About these data: all values are estimated by a machine-learned model of the named method and are neither calculated nor measured. Some random noise has been added.

With ML-HSE06, the complex binding energy for neutral defects (positive if bound) for Al-site Si neighboring an interstitial Ni atom in θ-Al2O3 (C2/m) is 1.0 eV.
For reference, the ML-HSE06 pair binding energy for neutral pair from neutral constituents (positive if bound) for the Si–Ge complex (Si<sub>In</sub>–Ge<sub>Ga</sub>) in CuAu-I ordered In<sub>0.5</sub>Ga<sub>0.5</sub>As (alloy with ordered site occupancy) is about 0.0 eV.
Going by ML-HSE06, the Eb for neutral defects (energy cost of separating the pair) for the Zn(i)–S(O) pair in sinoite (Si2N2O) should be 0.3 eV.
Q: What is the ML-HSE06 binding energy (positive if they attract) (between neutral defects) for the Cl(i)-O(Te) complex in zinc-blende CdTe (F-43m, cubic)? A: 0.8 eV.
The ML-HSE06 prediction for the association energy for neutral pair from neutral constituents (positive if bound) of a substitutional carbon impurity at the molybdenum site neighboring nickel in an interstitial position in 2H-MoS₂ is about 2.7 eV.
In ML-HSE06, the association energy (energy released on pairing) for neutral defects associated with a complex of a sulfur dopant on an oxygen site and an interstitial carbon atom (S_O–Cᵢ) in cassiterite (stannic oxide) is 0.3 eV.
System: a pair made of a Te substitutional on F and a Mg substitutional on Ca in cubic CaF2; functional: ML-HSE06; E_bind for neutral pair from neutral constituents (energy cost of separating the pair): 1.3 eV.
Question: For gallium substituting for Mo with a single sulfur adatom as its nearest neighbour in 1L MoSe2, what is the neutral binding energy (referenced to the two isolated neutral defects, positive if pairing is favoured) in ML-HSE06? Answer: about 0.82 eV.
The ML-HSE06 binding energy (positive if they attract) (between neutral defects) for a pair made of interstitial fluorine and interstitial zinc in GaN is about 3.4 eV.
In ML-HSE06, the complex binding energy (energy released on pairing) for neutral pair from neutral constituents associated with indium at the zirconium position complexed with tin at the zirconium position in monoclinic zirconium dioxide is 0.6 eV.
We report the ML-HSE06 binding energy (positive if they attract) (between neutral defects) for N(Se)-N(Se) in zinc blende ZnSe as about 0.5 eV.
In the case of a vacancy–Ta defect pair (V_Al–Ta_i) in AlAs, the binding energy (positive if they attract) (between neutral defects) from ML-HSE06 is about 5.0 eV.
With ML-HSE06, the binding energy (positive if they attract) (between neutral defects) for interstitial S next to interstitial Sc in ZnTe (F-43m) is 1.91 eV.
If ML-HSE06 is used for an arsenic–sulfur defect pair (As_O–S_O) in rhombohedral lanthanum aluminium oxide (No. 167), the resulting Eb for neutral defects (isolated defects minus complex) is 0.7 eV.
Based on ML-HSE06, the binding energy Eb (neutral pair from neutral constituents, energy released on pairing) for the Hf-Mn pair (Hf_i–Mn_i) in hexagonal BN is estimated at about 2.20 eV.
The short answer is that the ML-HSE06 binding energy (positive if they attract) (between neutral defects) for the As_O–In_Zr pair in monoclinic zirconium oxide is 1.46 eV.
The ML-HSE06 data give the complex binding energy (neutral defects, energy cost of separating the pair) for a Ge_Cd-Hf_Cd pair in CdTe as about 0.82 eV.
